README: all listed values are machine-learned estimates of what the stated method would give and should not be cited as calculations or measurements. Some random noise has been added.

System: an interstitial tungsten atom in the interfacial region of VGe2/SiGe(110) (remark: an idealized interface); functional: surrogate r²SCAN; solute segregation energy (energy with the dopant at its preferred interface site less that with it in the semiconductor): -2.5 eV.
The table lists the surrogate HSE binding energy (positive if they attract) (between neutral defects) for the chromium-cadmium pair (Cr<sub>i</sub>–Cd<sub>Ge</sub>) in rutile germanium(IV) oxide (P4<sub>2</sub>/mnm) as 5.47 eV.
According to surrogate HSE, the association energy (energy cost of separating the pair) for neutral defects for interstitial Cr next to interstitial Ni in zinc-blende GaSb (F-43m) equals about 1.00 eV.
Using surrogate r²SCAN, we find that the segregation energy (dopant energy at the best interface site minus that inside the semiconductor) for the Ni2Ga3/Si(110) heterointerface hosting selenium substituting for Si (remark: an idealized interface) is -2.29 eV.
With exchange and correlation described by surrogate r²SCAN, the relaxed work of separation (impurity left on the energetically preferred surface) for Nb(110)/MgTiO3(10-14) with 10.7 atoms of manganese per square nanometre between film and substrate (remark: not checked against measurements) is 1.5 J m-2.
The surrogate r²SCAN functional places the segregation energy per atom (most stable interface position minus a position inside the semiconductor) for Hf2Ni (relaxed from COD 1524523) on Si(001) with a single chlorine interstitial at the interface (remark: an idealized interface) at -4.1 eV.
For the silicon–zirconium complex (Si_O–Zrᵢ) in rutile germanium dioxide, surrogate HSE gives the binding energy (positive if they attract) (between neutral defects) as 1.56 eV.
[surrogate HSE] The binding energy (> 0 is attractive) for neutral pair from neutral constituents for In on Ge's site next to Sb on Ge's site in zinc-blende SiGe (F-43m, an ordered alloy) is 1.60 eV.
If surrogate r²SCAN is used for the TaB/Si(110) heterointerface hosting an extra boron atom between lattice sites (remark: an idealized interface), the resulting dopant segregation energy (positive if the dopant prefers the semiconductor interior to every interface site) is about -3.61 eV.
Modelling the Nb–P complex (NbGe–PGe) in α-germanium with surrogate HSE, one finds that the complex binding energy (positive means attraction) for neutral pair from neutral constituents is 1.3 eV.
The segregation energy (minimum dopant energy over interface sites minus its energy within the semiconductor) for vanadium at an interstitial site at the plane of contact between CuGa2 and Si(111) (remark: an idealized interface), according to surrogate r²SCAN, is -1.0 eV.
In this work, the E_b for neutral pair from neutral constituents (positive if bound) for interstitial Nb next to interstitial Ni in diamond cubic Si (Fd-3m) at the surrogate HSE level is 0.77 eV.
Q: What is the surrogate r2SCAN+rVV10 relaxed adhesion energy (work per area to split the interface, minimized over which surface keeps the impurity) for the Pd(111)/VB(111) junction incorporating carbon impurities at 9.5e14 cm⁻² (remark: this method has passed no lab check, and failed one on pairs that react)? A: about 2.9 J m-2.
